All results below come from a machine-learned surrogate that estimates what the named method would give; none is a calculation or measurement. Some random noise has been added.

In this work, the binding energy (cost of moving the two defects far apart, all species neutral) for InGaAs2 (P-4m2) with F occupying one As site sitting right next to Pd occupying one In site at the surrogate HSE06 level is 0.7 eV.
In the case of a defect pair in CdTe (F-43m) with La substituting for Cd next to a single Pd interstitial, the association energy (energy released on pairing, with all species neutral) from surrogate HSE06 is about 0.8 eV.
The entry for an interstitial Ag atom paired with interstitial Cl at nearest-neighbour distance in zinc-blende GaP records the surrogate HSE06 neutral-pair binding energy as about 1.7 eV.
Turning to the first-neighbour pair formed by the Nb_Y substitutional defect and the Nb_i defect in Y2O3, the surrogate HSE06 pair binding energy (neutral charge states, negative if unbound) amounts to 1.06 eV.
Our surrogate HSE06 estimate of the neutral binding energy (referenced to the two isolated neutral defects, positive if pairing is favoured) for θ-Al2O3 containing the Fe interstitial and the Pt_i defect as nearest neighbours is 1.91 eV.
For the pair dissociation energy (energy needed to split the neutral pair into isolated neutral defects) of one Hf atom in place of a host Mg atom and an empty Mg lattice site side by side in rock-salt MgO, surrogate HSE06 yields 5.7 eV.
For the defect-pair binding energy (all species neutral, positive for attraction) of a single Sr atom replacing Zn and a single Ta interstitial on neighbouring sites in wurtzite ZnO, surrogate HSE06 yields 0.8 eV.
The neutral complex binding energy obtained with surrogate HSE06 for the nearest-neighbour configuration of an interstitial S atom and the Mo_In substitutional defect in InP is 1.3 eV.
Modelling the 1NN complex of Ca on the Hf sublattice with the W_Hf substitutional defect in Hf0.5Zr0.5O2 in hafnia's polar orthorhombic form, with Hf and Zr in alternate (001) planes with surrogate HSE06, one finds that the association energy (energy released on pairing, with all species neutral) is 1.80 eV.
Question: For the Zn vacancy and Be substituting for Zn side by side in ZnTe (F-43m), what is the complex binding energy (sum of the two neutral formation energies minus that of the neutral pair) in surrogate HSE06? Answer: 0.5 eV.
